monoclinic Ca$_{3}$Rh$_{2}$P$_{4}$ (space group No. 12); ML-DFT-r2SCAN; predicted bandgap 0.00 eV
trigonal KNa$_{11}$Rh$_{6}$F$_{36}$ (space group No. 143); ML-DFT-r2SCAN; predicted bandgap 0.42 eV
tetragonal Sr$_{2}$Cu$_{5}$Zn$_{5}$ (space group No. 123); ML-DFT-r2SCAN; predicted bandgap 0.00 eV
monoclinic Si$_{12}$Sb$_{3}$AsP$_{12}$Pd$_{4}$ (space group No. 6); ML-DFT-r2SCAN; predicted bandgap 0.03 eV
cubic Ba$_{3}$BiN$_{6}$ (space group No. 200); ML-DFT-r2SCAN; predicted bandgap 0.00 eV
Cs4RuS4 (space group Cm); ML-r2SCAN+rVV10; predicted bandgap 0.34 eV
trigonal PtCuSn$_{2}$ (space group No. 164); ML-DFT-r2SCAN; predicted bandgap 0.00 eV
triclinic C$_{10}$H$_{11}$BrN$_{4}$ (space group No. 2); ML-DFT-r2SCAN; predicted bandgap 3.18 eV
cubic CaRhCu$_{4}$ (space group No. 216); ML-DFT-r2SCAN; predicted bandgap 0.00 eV
cubic Fr$_{2}$HgFe(CN)$_{6}$ (space group No. 225); ML-DFT-r2SCAN; predicted bandgap 4.41 eV
monoclinic SCN$_{2}$ (space group No. 14); ML-r2SCAN+rVV10; predicted bandgap 2.33 eV
Li4Fe4GeAs3 (space group P4mm); ML-DFT-r2SCAN; predicted bandgap 0.00 eV